Estimated by a model fitted to DFT

We ran estimated r²SCAN+rVV10 on orthorhombic RuB₂(110) grown on orthorhombic KCuO₂(110) (remark: this method failed a lab check: work of separation) and found that its work of interfacial separation is 1.2 J/m².
We ran estimated r²SCAN+rVV10 on tetragonal KAgO(101) grown on hexagonal AlN(112̄0) and found that its work of interfacial separation is 1.05 J/m².